Machine-learning estimates, not calculations

compound  theory  remark  work of separation [J/m²]
tetragonal TaRu (110) on cubic SrSe (100)  ML-r2SCAN+rVV10  this method failed a lab check: work of separation  1.43
Pm-3m FeNi3(111) on P3121 Te(10-10)  ML-r2SCAN+rVV10  this method failed a lab check: work of separation  2.09
Ce (001)/NaCl (001)  ML-r2SCAN+rVV10  this method failed a lab check: a work of adhesion's change between two substrates  0.38
P63/mmc Os(10-10) on P21/m HfS3(001)  ML-r2SCAN+rVV10  this method failed a lab check: work of separation  1.44